Rough figures, taken from calculations and perturbed at random.

If approximate PBE0 is used for Ga on In's site next to N on O's site in bixbyite In2O3 (Ia-3), the resulting transition level above valence band (+3/+2) is 1.38 eV.
For the transition level above valence band (+3/+1) for a complex of a B-on-Si substitution and a N-on-O substitution in hafnon (hafnium silicate) (remark: B_Si–N_O(+1) has rearranged away from the named sites), the approximate r2SCAN meta-GGA value is 0.93 eV.
Based on approximate PBE0, the transition level above valence band (+1/0) for a complex of a B-on-Si substitution and a Hf-on-Si substitution in alpha-quartz silica (remark: the host may rearrange around B_Si–Hf_Si(+1)) is estimated at 0.48 eV.
For a complex of B on the N site and B on the N site in h-boron nitride (P63/mmc), the approximate PBE0 transition level above valence band (0/-1) is 4.4 eV.
For C on N's site next to a vacancy of B in BN (F-43m) (remark: C_N–v_B can rearrange into a lower defect), the transition level above valence band (-1/-2) expected from approximate HSE06 hybrid DFT is about 2.63 eV.
Density functional theory with approximate PBE0 puts the transition level above valence band (+1/0) for F on O's site next to Si on Hf's site in HfSiO4 (I41/amd) at 4.87 eV.
At the approximate HSE06 hybrid DFT level, the transition level above valence band (0/-1) for a complex of a C-on-Ga substitution and a F-on-N substitution in hexagonal gallium nitride (remark: the host may rearrange around C_Ga–F_N(-1); at or just beyond a band edge in HSE06) is 3.04 eV.
The entry for Al on Zn's site next to N on O's site in InGaZnO4 (P2/m, an ordered alloy) (remark: Al_Zn–N_O(+5) has rearranged away from the named sites; Al_Zn–N_O(+5) may not be converged; the host may rearrange around Al_Zn–N_O(+5)) records the approximate r2SCAN meta-GGA transition level above valence band (+5/+1) as -0.64 eV.
Based on approximate PBE0, the transition level above valence band (+1/0) for an oxygen divacancy in ferroelectric orthorhombic hafnia is estimated at 4.71 eV.
The short answer is that the approximate PBE0 transition level above valence band (+2/0) for a complex of H in an interstitial position and H in an interstitial position in monoclinic hafnia is 3.27 eV.
